Surrogate-model predictions

Task: estimate the ML-predicted r2SCAN+rVV10 result for F-43m ZnSe(100) on Pnma SrZrO3(010).
Answer: work of separation 1.2 J/m²

Q: What does ML-predicted r2SCAN+rVV10 give for a Ru(0001)/IrGe₄(0001) junction?
A: The work of separation is 3.5 J/m².

Q: What does ML-predicted r2SCAN+rVV10 give for a NbSi₂(0001)/HfTe₂(0001) junction?
A: The work of separation is 1 J/m².

Task: estimate the ML-predicted r2SCAN+rVV10 result for a Pd₃S(001)/InP(110) junction (remark: this method failed a lab check: work of separation).
Answer: work of separation 1.6 J/m²

Task: estimate the ML-predicted r2SCAN+rVV10 result for P-6m2 GaSe(0001) on Cmcm Al2TiO5(010).
Answer: work of separation 0.3 J/m²

Q: What does ML-predicted r2SCAN+rVV10 give for I4/mmm MoSi2(101) on Im-3m Na(110)?
A: The work of separation is 1.5 J/m².

Q: What does ML-predicted r2SCAN+rVV10 give for P4/mmm MnPd(001) on Pmna PdP2O6(010) (remark: this method failed a lab check: work of separation)?
A: The work of separation is 1.4 J/m².

Task: estimate the ML-predicted r2SCAN+rVV10 result for a PdHg(101)/KCl(100) junction (remark: this method failed a lab check: work of separation).
Answer: work of separation 0.4 J/m²

Task: estimate the ML-predicted r2SCAN+rVV10 result for a RuSi(110)/PbF₂(110) junction.
Answer: work of separation 0.8 J/m²

Task: estimate the ML-predicted r2SCAN+rVV10 result for a CuSbS₂(001)/tetragonal PbTiO₃(100) junction.
Answer: work of separation 0.6 J/m²

Q: What does ML-predicted r2SCAN+rVV10 give for an YB₂(101̄1)/Cu(100) junction?
A: The work of separation is 2.7 J/m².

Q: What does ML-predicted r2SCAN+rVV10 give for Pm-3m NdCd(111) on P21/c MoO2(100)?
A: The work of separation is 2.9 J/m².

Q: What does ML-predicted r2SCAN+rVV10 give for P63/mmc Lu(10-11) on Fm-3m YH2(111)?
A: The work of separation is 1.9 J/m².

Q: What does ML-predicted r2SCAN+rVV10 give for In(101) on MgSiN2(100) (β-NaFeO2 structure) (remark: this method failed its lab check)?
A: The work of separation is 1.3 J/m².

Task: estimate the ML-predicted r2SCAN+rVV10 result for a LaRh₂(111)/Zr₃O(0001) junction.
Answer: work of separation 3.2 J/m²

Q: What does ML-predicted r2SCAN+rVV10 give for a NbP(101)/BaTe₂(101) junction (remark: this method failed a lab check: work of separation)?
A: The work of separation is 1.7 J/m².

Task: estimate the ML-predicted r2SCAN+rVV10 result for a Th(111)/TaTe₂(201̄) junction.
Answer: work of separation 2 J/m²

Task: estimate the ML-predicted r2SCAN+rVV10 result for a ZrTe(112̄0)/KBr(100) junction (remark: this method failed a lab check: work of separation).
Answer: work of separation 0.3 J/m²

Task: estimate the ML-predicted r2SCAN+rVV10 result for Pbcm PbO(100) on Pnma K2SO4(001).
Answer: work of separation 0.3 J/m²

Q: What does ML-predicted r2SCAN+rVV10 give for a ThIr₅(112̄1)/ZnTiO₃(0001) junction (remark: this method failed a lab check: work of separation)?
A: The work of separation is 2.2 J/m².

Task: estimate the ML-predicted r2SCAN+rVV10 result for F-43m CdS(110) on Ibam SiSe2(010).
Answer: work of separation 0.2 J/m²

Q: What does ML-predicted r2SCAN+rVV10 give for P-6m2 MoP(10-10) on Pm-3m RbCaF3(110) (remark: this method failed a lab check: work of separation)?
A: The work of separation is 0.5 J/m².

Q: What does ML-predicted r2SCAN+rVV10 give for Im-3m Ta(100) on Cc Ga2Se3(010) (remark: this method failed a lab check: work of separation)?
A: The work of separation is 2.6 J/m².

Q: What does ML-predicted r2SCAN+rVV10 give for a Nb₅B₆(010)/Te₂SO₇(010) junction (remark: this method failed a lab check: work of separation)?
A: The work of separation is 1.1 J/m².